{"formula": "Cl6 Cs2 Na1 Sb1", "sg": "Fm-3m", "case": "(100) slab", "xc": "ML-r2SCAN+rVV10", "IP [eV]": 5.45}
{"formula": "Be2 Ca2 Ge10 Si1", "sg": "I-43m", "case": "(100) slab", "xc": "ML-r2SCAN meta-GGA", "IP [eV]": 4.17}
{"formula": "ordered Sn0.5Si0.5Se2", "sg": "I-4", "case": "(120) slab", "xc": "ML-r2SCAN+rVV10", "IP [eV]": 5.84}
{"formula": "Li4ZnOS2", "sg": "P21/c", "case": "(110) surface", "xc": "ML-r2SCAN meta-GGA", "IP [eV]": 5.01}
{"formula": "Ca1 Mg1 Sb1 Te2 Y1", "sg": "R-3m", "case": "(0001) slab", "xc": "ML-r2SCAN meta-GGA", "IP [eV]": 5.05}
{"formula": "ZnAlON", "sg": "Pna21", "case": "(010) surface", "xc": "ML-r2SCAN meta-GGA", "IP [eV]": 5.71}
{"formula": "B2 Ba1 Li4 N4", "sg": "P-1", "case": "(1-10) slab", "xc": "ML-r2SCAN meta-GGA", "IP [eV]": 3.15}
{"formula": "ordered CaTe0.2S0.8", "sg": "I4/mmm", "case": "(111) slab", "xc": "ML-r2SCAN+rVV10", "IP [eV]": 4.67}
{"formula": "Li2GeN2", "sg": "P-3m1", "case": "(0001) surface", "xc": "ML-r2SCAN meta-GGA", "IP [eV]": 2.72}
{"formula": "Li2 Na1 Sb1", "sg": "Fm-3m", "case": "(100) slab", "xc": "ML-r2SCAN meta-GGA", "IP [eV]": 2.46}
{"formula": "Zn2CSiN4", "sg": "P21", "case": "(102) surface", "xc": "ML-r2SCAN meta-GGA", "IP [eV]": 5.48}
{"formula": "Zn4Sb2Te3", "sg": "P2221", "case": "(110) surface", "xc": "ML-r2SCAN+rVV10", "IP [eV]": 5.11}
{"formula": "Mn2 O7 Ta2", "sg": "C2/m", "case": "(010) slab", "xc": "ML-r2SCAN+U+rVV10", "IP [eV]": 5.92}
{"formula": "lithium scandate (LiScO2)", "sg": "Ibam", "case": "(010) slab", "xc": "ML-r2SCAN+rVV10", "IP [eV]": 5.39}
{"formula": "LaSc3Be2Si8C12", "sg": "P4/mbm", "case": "(201) surface", "xc": "ML-r2SCAN meta-GGA", "IP [eV]": 4.19}
{"formula": "As2 Ge2 Te5", "sg": "P-3m1", "case": "(0001) slab", "xc": "ML-r2SCAN+rVV10", "IP [eV]": 4.83}